Output of a DFT surrogate for known or invented materials (not first-principles results).

Q: What does ML-DFT-HSE06 give for Y-site Ti (Ti_{Y}) in BaYAgSe3 in Cmcm, orthorhombic (remark: further charges may be stable)?
A: The transition level above valence band (+1/0) is 0.59 eV.